Formula & Theory & Remark & ε(0) \\
\hline
amorphous Y42In32Ga26 oxide & ML-r2SCAN & a learned potential made the glass & 16.1 \\